# Values estimated by a neural network for known or invented materials (not first-principles results)

Calculations on the (001) surface of GeO2 (I41/amd) with ML-DFT-PBEsol yield an ionization energy of 7.71 eV.

With ML-r2SCAN+rVV10, we obtain for the (11-3) surface of MoO(P2O7) (C2/m) an ionization energy of 8.29 eV.

With ML-DFT (r2SCAN), we obtain for the (102) surface of KScSiO4 (Pnma) an ionization energy of 5.11 eV.

Calculations on a (100) slab of GeOSe (P2$_{1}$/c) with ML-DFT (r2SCAN) yield an ionization energy of 6.54 eV.

With ML-DFT (r2SCAN), we obtain for a (121) slab of Sr$_{2}$CaGe$_{9}$IrO$_{24}$ (P2$_{1}$) an ionization energy of 6.55 eV.

Calculations on a (001) slab of RbTl(CO$_{3}$)$_{2}$ (C2/c) with ML-DFT (r2SCAN) yield an ionization energy of 6.32 eV.

Calculations on a (001) slab of CaSO$_{4}$ (I4$_{1}$/amd) with ML-DFT (r2SCAN) yield an ionization energy of 7.74 eV.

With ML-DFT (r2SCAN), we obtain for the (010) surface of Be2(ScO3)F (Pbca) an ionization energy of 7.22 eV.

Calculations on a (110) slab of CuCrP$_{2}$S$_{6}$ (C2/c) with ML-DFT (r2SCAN) yield an ionization energy of 5.93 eV.

With ML-DFT (r2SCAN), we obtain for a (21$\bar{3}$1) slab of Ga$_{5}$O$_{6}$N (R$\bar{3}$) an ionization energy of 6.65 eV.

Calculations on a (110) slab of RbTl(SH)$_{2}$ (I4/m) with ML-DFT (r2SCAN) yield an ionization energy of 4.67 eV.

With ML-r2SCAN+rVV10, we obtain for a (0001) slab of ordered BaTe$_{0.5}$S$_{0.5}$ (R$\bar{3}$m) an ionization energy of 5.12 eV.

With ML-DFT (r2SCAN), we obtain for a (20$\bar{1}$) slab of ordered CaBeSn$_{0.5}$Ge$_{0.5}$P$_{5}$ (P2$_{1}$/m) an ionization energy of 4.49 eV.

With ML-r2SCAN+rVV10, we obtain for the (10-14) surface of Na2AgP3Ru3O15 (R32) an ionization energy of 5.63 eV.

Calculations on a (010) slab of SrZnGe$_{2}$O$_{6}$ (C2/c) with ML-DFT (r2SCAN) yield an ionization energy of 6.85 eV.

With ML-DFT (r2SCAN), we obtain for the (110) surface of GaHf2O5 (Cmc21) an ionization energy of 5.55 eV.

Calculations on a (110) slab of Sc$_{3}$InO$_{6}$ (Cmc2$_{1}$) with ML-DFT (r2SCAN) yield an ionization energy of 6.35 eV.

With ML-r2SCAN+rVV10, we obtain for a (110) slab of TlAsOS$_{2}$ (Immm) an ionization energy of 5.60 eV.

With ML-DFT (r2SCAN), we obtain for the (10-10) surface of Mg3GaN3 (P63/mmc) an ionization energy of 4.03 eV.

Calculations on a (20$\bar{2}$5) slab of ZnBe$_{3}$O$_{4}$ (R3m) with ML-DFT (r2SCAN) yield an ionization energy of 6.05 eV.

Calculations on a (001) slab of AlSF (Pbca) with ML-r2SCAN+rVV10 yield an ionization energy of 7.70 eV.

With ML-DFT (r2SCAN), we obtain for a (102) slab of Cd$_{2}$InHSe$_{2}$S$_{2}$ (I$\bar{4}$2m) an ionization energy of 6.04 eV.

Calculations on a (0001) slab of Be$_{7}$SiN$_{6}$ (R$\bar{3}$m) with ML-DFT (r2SCAN) yield an ionization energy of 4.68 eV.

With ML-r2SCAN+rVV10, we obtain for a (001) slab of InOI (Pmmn) an ionization energy of 6.43 eV.